Estimates, from a fitted model

compound | ML-estimated direct gap [eV]
Rb1.7K0.3PdC2: 2.74
Ag3BiSe3: 1.13
Na3As6N11 (P213, No. 198): 4.06
Hg3N2 (trimercury dinitride): 0.99
AsBa3Sb (Pm-3m, No. 221): 0.93
ZnLi2GeTe4: 1.36
Bi0.05Sb0.95I: 0.92